# Surrogate-model predictions for known or invented materials

When Al1 Cu3 Ga1 Ni3 Zn4 (No. 164) is calculated with ML-r²SCAN, the unscreened plasma frequency is 6.98 eV.